Throughout this document, values are a machine-learned model's estimates of what the named functional would produce, not calculations or measurements. Some random noise has been added.

The ML-r2SCAN number for the solute segregation energy (energy with the dopant at its preferred interface site less that with it in the semiconductor) of vanadium at an interstitial site at the junction of TaN and Ge(111) (remark: an idealized interface) is -4.01 eV.
For a pair of adjacent defects in bixbyite Sc2O3 comprising a single Au interstitial and the Na_i defect, we find the ML-HSE06 binding energy (neutral pair relative to its separate neutral parts, positive if bound) to be about 2.9 eV.
In this work, the binding energy for the first-neighbour pair formed by a single Sc atom replacing Ge and an interstitial S atom in SiGe (F-43m) (remark: all defects neutral) at the ML-HSE06 level is about 1.89 eV.
With ML-HSE06, the pair binding strength (energy by which the neutral pair lies below its separate neutral constituents) for the nearest-neighbour pair of one F atom in place of a host O atom and the O vacancy in wurtzite BeO is -0.6 eV.
At the ML-HSE06 level, the sequential binding energy (energy with which the preformed neutral cluster holds one further neutral interstitial) for the dopant-decorated vacancy Al3V in Si with a single Cr interstitial attached is about 2.0 eV.
As for one Cr atom in an interstitial position at the buried interface of CuAl2-covered Si(001) (remark: an idealized interface), the dopant segregation energy with ML-r2SCAN comes out at -1.4 eV.
As for the 1NN complex of a single Li interstitial with As on the Sn sublattice in litharge-type SnO, the pair stabilization energy (energy saved by combining two neutral defects into a neutral complex) with ML-HSE06 comes out at 0.8 eV.
For the impurity-modified work of separation of Ni(001) on baddeleyite-type ZrO2(-111) with a sheet density of 2.3e14 S atoms per cm² trapped beneath the film (remark: not checked against measurements), ML-r2SCAN yields 0.4 J/m2.
For reference, the ML-HSE06 neutral-state binding energy for a complex of Au at an interstitial site and Sn substituting for Si at nearest-neighbour separation in β-Si3N4 is 0.5 eV.
System: an overlayer of Ti(0001) on WC-ended ζ-Fe2N-type W2C(110) with O at 11.3 atoms per nm² at the buried interface (remark: not checked against measurements); functional: ML-r2SCAN; interfacial work of separation: 3.7 J/m².
